Machine-learning estimates, not calculations

4H-SiC, F on the C sublattice next to Sb occupying one Si site; ML-HSE06 (remark: shallow levels aren't counted); position of the +1/0 level above the VBM: 2.4 eV
diamond cubic Si in Fd-3m, nearest-neighbour pair of substitutional Se on the Si site and the Mn interstitial; estimated HSE06 (remark: shallow levels aren't counted); (+2/+1) level measured from the valence band maximum: 0.18 eV
rutile SnO2, Ta_Sn substitution beside magnesium substituting for tin; ML-HSE06 (remark: shallow levels aren't counted); 0/-1 level, VBM-referenced: 0.84 eV
cuprite Cu2O, nickel atom occupying a copper site paired with an oxygen vacancy; surrogate HSE06 (remark: shallow levels aren't counted); ε(+1/0) referenced to the valence band edge: 0.58 eV
zincite (ZnO), Re substituting for Zn and the Si-on-Zn substitution side by side; ML-predicted HSE06 (remark: shallow levels aren't counted); (+4/+3) level measured from the valence band maximum: 1.22 eV
m-HfO2, Co_i interstitial beside substitutional tantalum on the hafnium sublattice; ML-HSE06 (remark: shallow levels aren't counted); thermodynamic charge transition level (0/-1) from the valence band: 5 eV
Ge, complex formed by a substitutional Sb impurity and a substitutional vanadium impurity; ML-estimated HSE06 (remark: shallow levels aren't counted); transition level (0/+2) above E_v: 0.03 eV
α-quartz SiO2 in P3221, yttrium at a silicon site next to a V_Si vacancy; ML-predicted HSE06 (remark: shallow levels aren't counted); -3/-5 level relative to the VBM: 6.34 eV
bulk 2H-WS2, niobium at a tungsten site next to a Ni_i interstitial; ML-predicted HSE06 (remark: shallow levels aren't counted); energy of the 0/-1 transition above the valence band top: 1.17 eV
2H-MoS2 in P63/mmc, first-neighbour pair formed by the N_S substitutional defect and one La atom in place of a host Mo atom; ML-HSE06 (remark: shallow levels aren't counted); transition level above valence band (-1/-2): 0.93 eV
diamond, substitutional arsenic on the carbon sublattice paired with substitutional platinum on the carbon sublattice; ML-estimated HSE06 (remark: shallow levels aren't counted); energy of the +2/+1 transition above the valence band top: 0.12 eV
corundum (Al2O3), nearest-neighbour configuration of Li on the Al sublattice and the Al monovacancy; ML-predicted HSE06 (remark: shallow levels aren't counted); (+3/+2) level measured from the valence band maximum: 0.08 eV
wurtzite GaN, substitutional La on the Ga site and interstitial F on neighbouring sites; ML-predicted HSE06 (remark: shallow levels aren't counted); energy of the +2/+1 transition above the valence band top: 0.05 eV
monoclinic ZrO2, P_O-Ta_Zr pair; surrogate HSE06 (remark: shallow levels aren't counted); thermodynamic charge transition level (+4/+3) from the valence band: 2.25 eV
α-quartz GeO2, Ge at a site normally held by O paired with Sc substituting for Ge at nearest-neighbour distance; ML-predicted HSE06 (remark: shallow levels aren't counted); E(0/-1) − E_VBM: 3.96 eV
beta-Si3N4, Hf_Si-I_N pair; ML-HSE06 (remark: shallow levels aren't counted); position of the 0/-1 level above the VBM: 4.7 eV
zircon, ZrSiO4, C at an interstitial site with the Lu-on-Zr substitution as its nearest neighbour; ML-estimated HSE06 (remark: shallow levels aren't counted); thermodynamic -2/-3 level above the valence band: 5.2 eV
hexagonal La2O3, nearest-neighbor pair of a C atom at an interstitial site and a K atom occupying a La site; ML-estimated HSE06 (remark: shallow levels aren't counted); +3/+2 level relative to the VBM: 0.27 eV
bixbyite Y2O3, Mn on Y's site next to interstitial Fe; estimated HSE06 (remark: shallow levels aren't counted); +2/+1 level, VBM-referenced: 1.94 eV
crystalline InGaZnO4, with Ga and Zn ordered in rows, complex of the Mg_Zn substitutional defect and one Mn atom in an interstitial position at nearest-neighbour separation; surrogate HSE06 (remark: shallow levels aren't counted); thermodynamic +3/+2 level above the valence band: 0.99 eV
bulk hexagonal BN, substitutional Ga on the B site and the H_i defect side by side; ML-HSE06 (remark: shallow levels aren't counted); +1/-1 level, VBM-referenced: 2.96 eV
monoclinic Ga2O3, C on O's site next to a vacancy of Ga; ML-estimated HSE06 (remark: shallow levels aren't counted); +4/+3 level relative to the VBM: 1.6 eV
B1 MgO, Lu_Mg-Zn_Mg pair; ML-predicted HSE06 (remark: shallow levels aren't counted); E(+1/0) − E_VBM: 5.76 eV
HfZrO4 in Pc, Na on Zr's site next to Ta on Hf's site, an ordered alloy; ML-predicted HSE06 (remark: shallow levels aren't counted); thermodynamic -2/-3 level above the valence band: 5.14 eV